Estimates from a network trained on simulations:

We ran ML-r2SCAN+rVV10 on AlLiMg₂O₂Te₂ [No. 22] and found that its ε(0) is 9.2.

We ran ML-HSEsol on Ga₂In₃N₆Sb [No. 5] and found that its ε(0) is 15.1.

We ran ML-r²SCAN on Ca₂O₈Si₃ [No. 10] and found that its ε(0) is 7.7.

When the gadolinium tungsten oxide Gd₆WO₁₂ [No. 148] is calculated with ML-r2SCAN, with HSE06's ε∞, the ε(0) is 23.3.

We ran ML-r²SCAN on the scandium aluminum phosphide ScAl₁₄P₁₅ [No. 36] and found that its ε(0) is 10.1.

When C₂H₉N₄NaO₃S [No. 2] is calculated with ML-HSE, the ε(0) is 4.58.

We ran ML-r2SCAN and r2SCAN+rVV10 on Mg(OH)Cl (magnesium chloride hydroxide) [No. 44] and found that its ε(0) is 5.57.

We ran ML-r2SCANh on Sr3Sc3TaSi2S14 [P321] and found that its ε(0) is 15.9.

We ran ML-r²SCAN on the thallium titanium oxide Tl₄TiO₄ [No. 15] and found that its ε(0) is 20.6.

We ran ML-r²SCAN on As₂NaO₇Y [No. 5] and found that its ε(0) is 9.3.

We ran ML-PBE0 on SrAl₂O₄ (strontium monoaluminate) [No. 166] and found that its ε(0) is 7.6.

We ran ML-r²SCAN on Cs3K3Cl2O10 [Pmma] and found that its ε(0) is 6.8.

We ran ML-r2SCAN and HSE06 on the strontium copper iridium oxide Sr₃CuIrO₆ [No. 15] and found that its ε(0) is 12.0.

When the palladium titanium oxide PdTiO₃ [No. 148] is calculated with ML-PBE0, the ε(0) is 23.3.

We ran ML-r²SCAN on the strontium bismuth aluminum oxide Sr₃BiAlO₆ [No. 2] and found that its ε(0) is 15.1.

When CdS₄SiZn [No. 82] is calculated with ML-r²SCAN, the ε(0) is 8.3.

We ran ML-r²SCAN on RaCa2Ti2H14 [Pmc21] and found that its ε(0) is 13.8.

When the calcium tungsten oxide Ca₂W₂O₇ [No. 88] is calculated with ML-r2SCAN+U and HSE06, the ε(0) is 26.4.

We ran ML-r²SCAN on CaV2O6 [C2/m] and found that its ε(0) is 10.3.

When BaMn(CO₃)₂ (barium manganese carbonate) [No. 15] is calculated with ML-r²SCAN, the ε(0) is 9.9.

We ran ML-r²SCAN on KCdF₃ (potassium cadmium trifluoride) [No. 62] and found that its ε(0) is 8.1.

When K₉O₂₄P₆Y₂Yb [No. 12] is calculated with ML-PBEsol+U, the ε(0) is 9.6.

We ran ML-r2SCANh on C₁₃H₁₃N₃O₆ [No. 2] and found that its ε(0) is 4.29.

We ran ML-r2SCAN and r2SCAN+rVV10 on Rb₂S₄Te [No. 12] and found that its ε(0) is 11.1.

When half-Heusler RhSbZr is calculated with ML-r²SCAN, the ε(0) is 21.4.

When MgMnP4O12 [Fddd] is calculated with ML-r2SCAN+U and HSE06, the ε(0) is 5.96.

When the strontium lanthanum scandium oxide Sr₂LaScO₅ [No. 5] is calculated with ML-HSE, the ε(0) is 25.2.

We ran ML-r²SCAN on CaZnO2 [Pna21] and found that its ε(0) is 8.8.

When the strontium samarium aluminum oxide SrSmAlO₄ [No. 107] is calculated with ML-r²SCAN, the ε(0) is 18.9.

We ran ML-r²SCAN on B₃GeLi [No. 205] and found that its ε(0) is 14.3.

When NOPa [No. 14] is calculated with ML-HSE, the ε(0) is 31.3.

When AsS₂Tl [No. 9] is calculated with ML-r²SCAN, the ε(0) is 20.9.